Surrogate-model predictions

compound, functional, remark, interfacial work of separation [J/m2]
LaCuO3(10-14)/PtIn2(110) stack, ML-predicted r2SCAN+rVV10, -, 1.98
P4/mmm NbIr(100) on C2/m As2Te3(201), ML-predicted r2SCAN+rVV10, this method failed a lab check: work of separation, 2.93
Fm-3m ScS(100) on I4/mmm Ba2ZrS4(001), ML-predicted r2SCAN+rVV10, this method failed a lab check: work of separation, 0.71
I4/mmm HfH2(101) on Pnma Pt2Ge3(001), ML-predicted r2SCAN+rVV10, -, 2.38
C2/m Gd3BiO3(100) on I41/a SrWO4(001), ML-predicted r2SCAN+rVV10, -, 1.07
Fd-3m LaRu2(111) on P-3m1 CaMg2N2(0001), ML-predicted r2SCAN+rVV10, this method failed a lab check: work of separation, 1.38
Co2MnGa(110)/TaIr3(100) stack, ML-predicted r2SCAN+rVV10, -, 5.39
P42/mnm MoO2(001) on P-3m1 PdTe2(0001), ML-predicted r2SCAN+rVV10, -, 1.03
Pd(100)/NdB6(111) stack, ML-predicted r2SCAN+rVV10, -, 3.11
BaCu2Se2(101)/Ge2Sb2Te5(0001) stack, ML-predicted r2SCAN+rVV10, -, 0.41
LiGa(111)/hexagonal Si3N4(0001) stack, ML-predicted r2SCAN+rVV10, this method failed a lab check: work of separation, 2.42
PtCoO2(0001)/ThSe2(001) stack, ML-predicted r2SCAN+rVV10, this method failed a lab check: work of separation, 3.35
cubic CuI(111)A/CaCd2P2(0001) stack, ML-predicted r2SCAN+rVV10, -, 0.74
Cu(001) on Ga2O3(0001) (corundum structure), ML-predicted r2SCAN+rVV10, this method failed a lab check: a work of adhesion's change between two substrates, 1.43
Cmcm ScGe(001) on Pnma Pt2Ge3(100), ML-predicted r2SCAN+rVV10, -, 2.49
Ni2B(110)/CaBr2(100) stack, ML-predicted r2SCAN+rVV10, this method failed a lab check: work of separation, 0.84
AgMg(110) on a Zr-terminated ZrB2(0001) (aluminium diboride type) substrate, ML-predicted r2SCAN+rVV10, "this method has passed no lab check, and failed one on pairs that react", 2.75
TiB2(0001)/NaF(100) stack, ML-predicted r2SCAN+rVV10, this method failed a lab check: work of separation, 0.52
RbO(011)/cubic ZrO2(110) stack, ML-predicted r2SCAN+rVV10, -, 0.49
Dy(0001)/TmIn3(100) stack, ML-predicted r2SCAN+rVV10, -, 2.34
ThRh3(100)/CaHBr(001) stack, ML-predicted r2SCAN+rVV10, this method failed a lab check: work of separation, 0.46
Hf(0001)/Sr(0001) stack, ML-predicted r2SCAN+rVV10, -, 1.8
I-42d CuBSe2(101) on P21/m HfSe3(001), ML-predicted r2SCAN+rVV10, -, 0.42
ZnCl2(110)/RbAlF4(100) stack, ML-predicted r2SCAN+rVV10, -, 0.53